Estimates, from a fitted model

For each compound: ML-estimated band gap [eV]; ML-estimated high-frequency dielectric constant; ML-estimated shear modulus [GPa]; ML-estimated static dielectric constant; ML-estimated heat conductivity [W/(cm K)]
Cu1.862Tl0.098S: 1.67 9.3 24 15.2 0.0073
Al0.95Ga0.05As: 2.24 8.3 42 10.4 0.30
Sn2Bi2Te4.6O0.4: 0.29 33.0 19 134 0.0050
Ag2 Mg1 S1 Se3 Si1: 2.59 5.7 16 8.5 0.0035
I6 Rb2 Se1: 1.27 6.2 5.8 9.6 0.0046
Rb2Li0.1Hg0.9O2 (I4/mmm): 3.00 3.04 11 7.1 0.011
Ga0.3Y0.7CuO2: 3.15 4.51 44 9.6 0.037
Gd2 O7 Sn1 Ti1: 3.99 4.66 90 33.5 0.017